| Crystal | Theory | Remark | Formation energy E_f [eV per atom] |
|---|---|---|---|
| amorphous Ge11Si26S36Se27 | ML-r2SCAN+D3 | a learned potential made the glass | -0.42 |
| a-AlTaSiMgOx (Al:Ta:Si:Mg = 58:19:16:7) | ML-r²SCAN | a learned potential made the glass | -3.04 |
| a-Si-Ti-Mg-O-N (cation ratio Si:Ti:Mg = 78:11:11, N/(N+O) = 0.39) | ML-r²SCAN | a learned potential made the glass | -2.14 |
| amorphous Ta47Si36Sc17 oxide | ML-r²SCAN | a learned potential made the glass | -3.05 |
| amorphous As14Al5Te81 | ML-r2SCAN+D3 | a learned potential made the glass | 0.07 |
| amorphous La61Al39 oxynitride with 32% N | ML-r²SCAN | a learned potential made the glass | -2.65 |
| a-Si–Sb–S (24 at.% Si, 13 at.% Sb and 63 at.% S) | ML-r2SCAN+D3 | a learned potential made the glass | -0.51 |
| a-Si-Sc-Al-O-N (cation ratio Si:Sc:Al = 53:28:19, N/(N+O) = 0.4) | ML-r²SCAN | a learned potential made the glass | -2.37 |
| a-As–S (16 at.% As and 84 at.% S) | ML-r2SCAN+D3 | a learned potential made the glass | 0.02 |
| amorphous As44Si17S39 | ML-r2SCAN+D3 | a learned potential made the glass | -0.23 |
| a-SrSiOx (Sr:Si = 63:37) | ML-r²SCAN | a learned potential made the glass | -3.17 |
| amorphous Al46Si29Sc25 oxynitride with 25% N | ML-r²SCAN | a learned potential made the glass | -2.69 |
| a-Ta-Si-La-O-N (cation ratio Ta:Si:La = 55:43:2, N/(N+O) = 0.15) | ML-r²SCAN | a learned potential made the glass | -2.62 |
| amorphous Si82Ta18 oxynitride with 14% N | ML-r²SCAN | a learned potential made the glass | -2.59 |
| amorphous Si53La31Y16 oxynitride with 5% N | ML-r²SCAN | a learned potential made the glass | -3.24 |
| a-Si-Sc-Al-Mg-O-N (cation ratio Si:Sc:Al:Mg = 63:14:12:11, N/(N+O) = 0.27) | ML-r²SCAN | a learned potential made the glass | -2.48 |
| a-Ge–As–Se (37 at.% Ge, 35 at.% As and 28 at.% Se) | ML-r2SCAN+D3 | a learned potential made the glass | -0.01 |
| a-AlSiMgOx (Al:Si:Mg = 62:30:8) | ML-r²SCAN | a learned potential made the glass | -3.04 |
| a-LaSiScAlOx (La:Si:Sc:Al = 38:28:25:9) | ML-r²SCAN | a learned potential made the glass | -3.47 |
| a-Si-Al-Y-O-N (cation ratio Si:Al:Y = 50:38:12, N/(N+O) = 0.06) | ML-r²SCAN | a learned potential made the glass | -2.96 |
| a-Si–Sb–Te (22 at.% Si, 35 at.% Sb and 43 at.% Te) | ML-r2SCAN+D3 | a learned potential made the glass | 0.06 |
| amorphous Sb47Al45Sr8 oxynitride with 24% N | ML-r²SCAN | a learned potential made the glass | -2.01 |
| a-TaScGeOx (Ta:Sc:Ge = 59:23:18) | ML-r²SCAN | a learned potential made the glass | -2.91 |
| amorphous Si75Mg19Sc6 oxide | ML-r²SCAN | a learned potential made the glass | -2.95 |
| a-Si-Ga-O-N (cation ratio Si:Ga = 89:11, N/(N+O) = 0.07) | ML-r²SCAN | a learned potential made the glass | -2.70 |
| a-Ga-Ta-Ti-O-N (cation ratio Ga:Ta:Ti = 73:15:12, N/(N+O) = 0.27) | ML-r²SCAN | a learned potential made the glass | -2.00 |
| a-Ge–As–S (14 at.% Ge, 8 at.% As and 78 at.% S) | ML-r2SCAN+D3 | a learned potential made the glass | -0.10 |
| amorphous Si53La27Y12Al8 oxide | ML-r²SCAN | a learned potential made the glass | -3.28 |
| a-SiLaYOx (Si:La:Y = 43:38:19) | ML-r²SCAN | a learned potential made the glass | -3.44 |
| a-Si-Y-Sc-O-N (cation ratio Si:Y:Sc = 52:33:15, N/(N+O) = 0.05) | ML-r²SCAN | a learned potential made the glass | -3.23 |
| a-Ge–As–Sb–S (11 at.% Ge, 4 at.% As, 25 at.% Sb and 60 at.% S) | ML-r2SCAN+D3 | a learned potential made the glass | -0.22 |
| amorphous Ti39Ge38Mg23 oxide | ML-r²SCAN | a learned potential made the glass | -2.63 |